Surrogate-model predictions

Crystal, Theory, Remark, Result
R-3m MoB2(10-11) on C2/m Ni3Sn4(20-1), ML-r²SCAN+rVV10, -, work of interfacial separation 3.2 J m-2
trigonal Nd₂O₂Se(01-11) covered by orthorhombic CrB(111), ML-r²SCAN+rVV10, this method failed a lab check: work of separation, work of interfacial separation 1.6 J m-2
rhombohedral NdAlO₃(11-20) covered by hexagonal NbB₂(10-11), ML-r²SCAN+rVV10, this method failed a lab check: work of separation, work of interfacial separation 1.5 J m-2
cubic CdTe(111)A covered by cubic TbHg(111), ML-r²SCAN+rVV10, this method failed a lab check: work of separation, work of interfacial separation 1.7 J m-2
Al(001) on HfO2(001) (baddeleyite structure), ML-r²SCAN+rVV10, this method failed a lab check: a work of adhesion's change between two substrates, work of separation (WoS) 1.3 J m-2
cubic SiC₂N₄(100) covered by B2 TiTc(100), ML-r²SCAN+rVV10, this method failed a lab check: work of separation, work of interfacial separation 2.1 J m-2
half-Heusler ZrCoBi(110) covered by cubic ZrB₁₂(110), ML-r²SCAN+rVV10, this method failed a lab check: work of separation, work of interfacial separation 3.1 J m-2
rock-salt ThP(100) covered by orthorhombic Pd₂B(010), ML-r²SCAN+rVV10, -, work of interfacial separation 2.1 J m-2
I4/mcm Hf2Ge(112) on I4/mcm Mo5Si3(101), ML-r²SCAN+rVV10, -, work of interfacial separation 4.3 J m-2
cubic KCl(100) covered by tetragonal GeO₂(100), ML-r²SCAN+rVV10, -, work of interfacial separation 0.3 J m-2
rutile IrO₂(100) covered by cubic La(111), ML-r²SCAN+rVV10, -, work of interfacial separation 5.4 J m-2
orthorhombic LaGaO₃(110) covered by orthorhombic Al₄CO₄(010), ML-r²SCAN+rVV10, -, work of interfacial separation 2.6 J m-2
rhombohedral CaCN₂(01-12) covered by tetragonal BaWO₄(001), ML-r²SCAN+rVV10, -, work of interfacial separation 0.7 J m-2
P21/c MoO2(10-1) on I4/mcm Ta5Si3(110), ML-r²SCAN+rVV10, -, work of interfacial separation 3.2 J m-2
orthorhombic YGe(001) covered by α-Ti₃AlC₂(0001), ML-r²SCAN+rVV10, -, work of interfacial separation 2.6 J m-2
cubic AlAs(110) covered by cubic FeCo(110), ML-r²SCAN+rVV10, this method failed a lab check: work of separation, work of interfacial separation 2.3 J m-2